{"compound": "Co1 H1 Mn1 Ni1 O6", "space_group": "Pmn2_1", "method": "ML-r2SCAN", "cell volume per atom [A^3/atom]": 8.48}
{"compound": "Sc2Ti2C3", "space_group": "C2/m", "method": "ML-r2SCAN", "Re(ε) at 633 nm": 5.0}
{"compound": "Bi2 Ca1 Pd7", "space_group": "I4/mmm", "method": "ML-r2SCAN", "imaginary part of the dielectric constant due to interband transitions at 1.25 eV": 28.3}
{"compound": "Pm-3m HfIr3(111) on F-43m CuI(110)", "method": "ML-r2SCAN+rVV10", "shortest distance across the interface [angstrom]": 2.50}
{"compound": "CdZnSeS", "space_group": "P3m1", "method": "ML-GW (G0W0@r2SCAN)", "predicted minimum direct energy gap [eV]": 2.25}
{"compound": "BaHgSe2", "space_group": "Pmc21", "method": "ML-r2SCAN+rVV10 and r2SCAN", "valence-band Fröhlich constant": 2.17}
{"compound": "Co1 Cs2 F4", "space_group": "P4/mmm", "system": "at a temperature of 300 K", "method": "ML-r2SCAN", "phonon frequency below which 50% of the heat is carried [cm-1]": 38.6}
{"compound": "Ag1 Be4 Cr1", "space_group": "P-3m1", "method": "ML-r2SCAN", "reflectance at a wavelength of 633 nm [%]": 55.6}
{"compound": "Cs3TlLi6S5", "space_group": "P31m", "method": "ML-r2SCAN+rVV10", "formation energy per atom including spin-orbit coupling [eV/atom]": -1.31}
{"compound": "Na(110) in contact with polar orthorhombic hafnia-structured ZrO2(210)", "method": "ML-r2SCAN+rVV10", "equilibrium interfacial distance d0 [angstrom]": 1.51}
{"compound": "At4 Si1 Sr4", "space_group": "C2/m", "method": "ML-HSE06", "predicted band gap in the presence of spin-orbit coupling [eV]": 0.96}
{"compound": "Ba2Au3Zr4Ga", "space_group": "P-4m2", "method": "ML-r2SCAN", "Pugh ratio (K/G)": 2.79}
{"compound": "As4 Ba1 Ga2 Si1", "space_group": "I-42m", "system": "(110) surface plane", "method": "ML-r2SCAN", "mean of the two principal surface stresses (tension positive) [N/m]": 0.59}
{"compound": "Al2 Lu1 Pd1", "space_group": "Fm-3m", "method": "ML-r2SCAN", "reflectance at a wavelength of 450 nm [%]": 47.6}
{"compound": "NaRhSeS", "space_group": "R3m", "method": "ML-r2SCAN + SOC", "r2SCAN-calculated gap including spin-orbit effects [eV]": 1.04}
{"compound": "Mn3Au3Al2", "space_group": "C2/m", "method": "ML-r2SCAN", "stiffness matrix element C44 [GPa]": 62.2}